According to ML-r2SCAN+rVV10, a-Ge0.35Te0.18Se0.34S0.13 (remark: a learned potential made the glass) has a mass density ρm of 4.36 g cm⁻³.
According to ML-r2SCAN+rVV10 with HSE06 band edges, a Si(111)/Sc2O3(100) stack has a valence band discontinuity ΔEv (positive if higher in Si) of 3.47 eV.
According to ML-DFT-r2SCAN, trigonal Ra12N (No. 164) has an electron-phonon resistivity at 300 K of 71 uOhm cm.
According to ML-DFT-r2SCAN, the Pd3Sn/Si(001) contact, with H segregation has an interface energy per unit area of 0.12 J/m^2.
According to an ML model of a learned potential, a-GeYOxNy (Ge:Y = 93:7, O:N = 64:36) has a ρ_mass of 4.03 g cm⁻³.
According to ML-DD-RSH-CAM with spin-orbit coupling, rhombohedral BaSr2(AsO4)2 (No. 148) has a predicted energy gap of 8.25 eV.
According to an ML model of a dielectric-dependent hybrid + spin-orbit coupling, the Ca0.5Pb0.5HfO3/Sr0.5Ca0.5Sn0.75Ge0.25O3 interface, strained to Ba0.5Pb0.5Zr0.5Ge0.5O3 (001) (remark: this method failed a lab check) has a valence band discontinuity ΔEv (positive if higher in Ca0.5Pb0.5HfO3) of 1.60 eV.
According to ML-r2SCAN+rVV10, a-Sb0.08Te0.92 (remark: a learned potential made the glass) has a modulus of elasticity of 19.6 GPa.
According to ML-r2SCAN+rVV10, amorphous C73Si10H13N4 at 2.606 g/cm³ (remark: a learned potential made the glass) has a modulus of elasticity of 307 GPa.
At the ML-DFT-r2SCAN level, the a-SiO2/a-HfO2 heterostructure with a ternary oxide interlayer of 50 cation% Be and 50 cation% Ti (remark: a learned potential made the glass; this method failed a lab check; the HfO2 is largely crystalline) shows a threshold-voltage change (ΔVTH) of 0.030 V.
According to ML-DFT-r2SCAN, orthorhombic barium orthovanadate (No. 64) has an average linear thermal expansion coefficient at 300 K of 14.0 ppm/K.
According to ML-r2SCAN with HSE06 band edges, Al replacing Si (Al_Si) in monoclinic Sr8PtSi2O14 (No. 5) (remark: further charges may be stable) has an acceptor level (0/1−) above Ev of 0.95 eV.
According to ML-DFT-r2SCAN, Co3Ni2BaBi2 (P3m1) has a shear modulus of elasticity of 25.2 GPa.
According to ML-r2SCAN+rVV10, tetragonal Ba16Co2Te3Pt6W (No. 87) has a bulk modulus of 28.8 GPa.
According to ML-DFT-r2SCAN, monoclinic La4Ni2Pd3 (No. 10) has an ωp of 3.06 eV.
At the ML-r2SCAN with HSE06's shift level, a-SiLaAlOxNy (Si:La:Al = 63:21:16, O:N = 50:50) (remark: a learned potential made the glass; this method failed a lab check) shows a predicted Tauc gap of 4.62 eV.
According to ML-DFT-r2SCAN, amorphous Ta72Sn16Zn12 oxide (remark: a learned potential made the glass) has an ε(0) of 17.7.
At the ML-DFT-r2SCAN level, tetragonal Y10GaSe2S5 (No. 139) shows a shear modulus of elasticity of 47.9 GPa.
According to ML-DFT-r2SCAN, the (111) facet of monoclinic Ca2Y9Zn2Pt6 (No. 10) has a work function Φ of 3.00 eV.
At the ML-r2SCAN and r2SCAN+rVV10 level, In2Ga2GeTe3Se3 (P-4m2) shows an ε(0) of 12.9.
According to ML-r2SCAN+rVV10, the N–O antisite pair in monoclinic S4F8N2O3 (No. 14) (charge: 0) has an antisite pair formation energy (nearby sites) of 1.42 eV.
According to ML-r2SCAN+D3, a-Ge0.13Si0.09Te0.62Se0.16 (remark: a learned potential made the glass) has a formation energy per atom of -0.01 eV/atom.
According to ML-r2SCAN+rVV10 with HSE06 band edges, Pd(111) on CaTiO3(100) (orthorhombic perovskite structure) has a ΦBn of 0.63 eV.
At the ML-r2SCAN+rVV10 level, the (0001) facet of hexagonal CeOBr2 (No. 194) shows an ionization potential of 7.40 eV.
According to ML-DFT-r2SCAN, Mg4MnZn7Ge4Se16 (Cm) has an average linear thermal expansion coefficient at 300 K of 7.4 ppm/K.
According to ML-r2SCAN+rVV10, rhombohedral Ba2NBr (No. 166) has an electron band mass of 0.54 m₀.
At the ML-r2SCAN+rVV10 level, a-Hf0.52Si0.25Ti0.16Al0.07O1.965 (remark: a learned potential made the glass) shows a modulus of elasticity of 117 GPa.
At the ML-DFT-r2SCAN level, TaAl on amorphous SiO2 (remark: a learned potential made the glass) shows an unrelaxed work of adhesion of 1.03 J/m^2.
At the ML-DFT-r2SCAN level, the interface between crystalline SbZrN2 and a-HfSiO4 (remark: a learned potential made the glass; this method failed a lab check) shows an eWF of 4.26 eV.
At the ML-r2SCAN with HSE06 band edges level, N on O's site in Mg6TiIn2I2O18 (P42/mnm) (in the growth that favours it most) (remark: further charges may be stable) shows a midgap formation energy of 5.10 eV.
At the ML-HSE06 + spin-orbit coupling level, the AlGaSb (Al content 75%)/InGaN (In content 12.5%) interface, strained to ZnO (0001) (remark: this method failed a lab check) shows a conduction band discontinuity ΔEc (positive if higher in In0.125Ga0.875N) of -0.24 eV.
According to ML-DFT-r2SCAN, cubic Co4H (No. 221) has an E_form of 0.10 eV/atom.